formula	symmetry	method	surface energy [J/m2]
AlLaPd4 (100)	No. 123	ML-DFT-r2SCAN	1.37